Surrogate-model predictions

At the ML-predicted HSE level, a complex of a Li interstitial defect and a vanadium interstitial defect in quartz (silicon(IV) oxide) (P3221, trigonal) shows an association energy for Li_i^1- + vanadium_i^0 -> (Li_i-vanadium_i)^1- (positive if bound) of 1.15 eV.
According to ML-predicted HSE06, Ti on the Ga sublattice as a nearest neighbour of the Se_N substitutional defect in wurtzite GaN (P63mc) has a complex binding energy with E_F at mid-gap of -0.49 eV.
At the surrogate HSE06 level, Ag on Ge's site next to Ta on Ge's site in quartz-type GeO2 (remark: shallow levels aren't counted) shows a ε(+2/+1) measured down from the conduction band edge of 5.2 eV.
According to ML-predicted r2SCAN, the 0 state of interstitial Ar in Y2O3 (Ia-3) (bixbyite) has a migration barrier of 1.38 eV.
At the estimated HSE06 level, a nearest-neighbor pair of substitutional C on the N sublattice and Ag at an Al site in wurtzite AlN (P63mc) shows a pair binding energy at total charge -3 of -1.29 eV.
According to ML-HSE06, Sc substituting for Sn as a nearest neighbour of In on the Sn sublattice in litharge-type SnO has a binding energy, neutral complex from neutral partners of 0.82 eV.
According to surrogate HSE06, interstitial Ta atoms carrying total charge +2 in ZnTe (F-43m) (zinc-blende) has a migration barrier of 1.64 eV.
At the ML-estimated HSE06 level, a single Na interstitial paired with Sc on the Hf sublattice at nearest-neighbour distance in monoclinic HfO2 shows a binding energy (positive if they attract) (Sc_Hf(-1) + Na_i(0) → Sc_Hf–Na_i(-1)) of 0.35 eV.
According to ML-HSE06, the +1 state of mobile interstitial Mo in bulk 2H-WS2 has a migration barrier of 1.25 eV.
According to surrogate HSE06, N at an interstitial site adjacent to Al occupying one Si site in 4H-SiC (remark: shallow levels aren't counted) has a +1/0 level, VBM-referenced of 0.53 eV.
At the ML-estimated HSE06 level, Ba on the Zr sublattice and the Ni interstitial side by side in monoclinic ZrO2 shows a binding energy of the pair in charge state +3 of 0.4 eV.
According to ML-predicted HSE06, C on O's site next to Na on La's site in hexagonal La2O3 (remark: shallow levels aren't counted) has a ε(-3/-4) above the valence band maximum of 4.18 eV.
At the ML-HSE06 level, Ti replacing a Cd atom beside a N_Te substitution in zinc-blende CdTe shows a binding energy of the -1 complex of 0.26 eV.
At the ML-HSE06 level, a nearest-neighbor pair of a W atom occupying an In site and Se in place of one O atom in crystalline InGaZnO4, with Ga and Zn ordered in rows (remark: shallow levels aren't counted) shows a +5/+3 ionization level above the VBM of 0.21 eV.
According to estimated HSE06, an O vacancy paired with a C atom at an interstitial site in α-Al2O3 (remark: shallow levels aren't counted) has a +1/0 charge-state transition energy above the VBM of 4.22 eV.
At the estimated HSE06 level, a single In atom replacing Si next to a single N interstitial in silicon shows a defect-pair binding energy for In_Si(-1) + N_i(0) → In_Si–N_i(-1) of 0.47 eV.
According to ML-estimated HSE06, substitutional carbon on the beryllium sublattice paired with magnesium on the beryllium site in wurtzite BeO has a complex binding energy with E_F at the valence band's top of 0.06 eV.
According to surrogate HSE, a defect pair of a vanadium interstitial defect and a substitutional Al atom in Ge (remark: shallow levels aren't counted) has a (0/+) CTL below the CBM of 0.22 eV.
At the ML-predicted HSE06 level, Be on Mg's site next to C on O's site in rock-salt MgO shows a pair binding energy (Be_Mg(0) + C_O(+1) → Be_Mg–C_O(+1)) of 1.76 eV.
At the ML-HSE06 level, Sn on Mo's site next to Zr on Mo's site in 2H-MoS2 (P63/mmc) shows a binding energy associated with Sn_Mo(0) + Zr_Mo(-2) + h⁺ → Sn_Mo–Zr_Mo(-1) of 0.27 eV.
According to surrogate HSE06, one Fe atom in place of a host Zr atom immediately neighbouring a single Fe atom replacing Zr in ZrSiO4 (I41/amd) (remark: shallow levels aren't counted) has a transition level for -1/-2 relative to the VBM of 1.69 eV.
At the ML-estimated HSE06 level, Ga substituting for B in the first coordination shell of substitutional Y on the B site in BN (F-43m) (remark: shallow levels aren't counted) shows a +1/0 thermodynamic level below the CBM of 5.06 eV.
According to surrogate r2SCAN, Sn in interstitial configuration in the +4 charge state in CaF2 (fluorite-type) has an energy barrier for diffusion (excluding formation) of 2.67 eV.
According to ML-estimated HSE06, the As_In-Fe_i complex in bixbyite In2O3 has a reaction energy gain for As_In(0) + Fe_i(+1) → As_In–Fe_i(+1) of 0.85 eV.